Surrogate-model predictions for real and hypothetical materials (not calculations).

[ML-r²SCAN+U] YInSiO4 (I4mm, no. 107): enthalpy of formation = -2.84 eV/atom
[ML-DFT (r2SCAN)] Ta2Fe21MoC3 (Cmmm, no. 65): enthalpy of formation = 0.01 eV/atom
[ML-DFT (r2SCAN)] Mo2B3 (Cmcm, no. 63): enthalpy of formation = -0.40 eV/atom
[ML-r²SCANh] Sr2Y2HfCO2N2 (I4/mmm, no. 139): enthalpy of formation = -2.11 eV/atom
[ML-DFT (r2SCAN)] LaNdZr2N2O4 (C2, no. 5): enthalpy of formation = -3.00 eV/atom
[ML-DFT (r2SCAN)] Ba3CuAu3 (Imm2, no. 44): enthalpy of formation = -0.62 eV/atom
[ML-r²SCAN+rVV10] Si18H20B2F6MnN12Sb (P-1, no. 2): enthalpy of formation = -0.87 eV/atom
[ML-DFT (r2SCAN)] Ti6AgAu (Pm-3): enthalpy of formation = -0.17 eV/atom